Estimated by a model fitted to DFT

compound & space group & case & theory & remark & result \\
\hline
B4 ZnO & - & interstitial N beside a Fe atom at an interstitial site & surrogate HSE06 & shallow levels aren't counted & charge transition level (+1/0) below the conduction band minimum 0.4 eV \\
InGaZnO4 & P2/m & nearest-neighbor pair of a F atom at an interstitial site and a Mg atom occupying an In site, an ordered alloy & estimated HSE06 & shallow levels aren't counted & 0/-1 level below the conduction band minimum 2.02 eV \\
rutile TiO2 & - & Hf_Ti-K_Ti complex & ML-estimated HSE06 & shallow levels aren't counted & +1/-1 thermodynamic level below the CBM 2.77 eV \\
4H-SiC & P63mc & O on Si's site next to interstitial F & estimated HSE06 & shallow levels aren't counted & depth of the +1/0 level below the CBM 1.38 eV \\
monoclinic HfO2 & P21/c & Fe_Hf substitution paired with Ti replacing a Hf atom & surrogate HSE06 & shallow levels aren't counted & energy of the +2/+1 transition below the conduction band bottom 5.47 eV \\
bulk 2H-WSe2 & - & Ga replacing a W atom paired with Zn in place of one W atom & ML-HSE06 & shallow levels aren't counted & charge transition level (-2/-3) below the conduction band minimum 0.53 eV \\
wurtzite AlN & P63mc & Mo atom occupying an Al site paired with an O_i interstitial & ML-HSE06 & shallow levels aren't counted & ε(0/-1) measured down from the conduction band edge 2.4 eV \\
2H-WS2 & P63/mmc & Mo on W's site next to Si on W's site & surrogate HSE06 & shallow levels aren't counted & distance of the 0/-1 level below the conduction band 1.21 eV \\
monoclinic ZrO2 & P21/c & Sr on Zr's site next to interstitial C & surrogate HSE06 & shallow levels aren't counted & E_C − ε(+2/-1) 2 eV \\
wurtzite GaN & - & nitrogen vacancy beside indium in place of one gallium atom & estimated HSE06 & shallow levels aren't counted & distance of the 0/-1 level below the conduction band 0.01 eV \\
germanium & - & nearest-neighbor pair of a Fe atom at an interstitial site and S at a Ge site & ML-estimated HSE06 & shallow levels aren't counted & E_C − ε(+1/0) 0.24 eV \\
α-quartz SiO2 & - & interstitial fluorine beside strontium on the silicon site & ML-HSE06 & shallow levels aren't counted & distance of the -2/-3 level below the conduction band 3.39 eV \\
θ-Al2O3 & - & nearest-neighbour pair of a vacancy on the Al sublattice and a vacancy on the Al sublattice & estimated HSE06 & shallow levels aren't counted & ε(-2/-3) measured down from the conduction band edge 4.26 eV \\
molybdenite (MoS2) & P63/mmc & W in place of one Mo atom beside Ge at a Mo site & ML-estimated HSE06 & shallow levels aren't counted & 0/-1 level below the conduction band minimum 1.21 eV \\
zinc-blende GaP & F-43m & one Ni atom in place of a host Ga atom directly beside O on the P sublattice & estimated HSE06 & shallow levels aren't counted & depth of the 0/-2 level below the CBM 0.41 eV \\
cuprite Cu2O & - & N on O's site next to Ti on Cu's site & estimated HSE06 & shallow levels aren't counted & energy of the +1/0 transition below the conduction band bottom 1.98 eV \\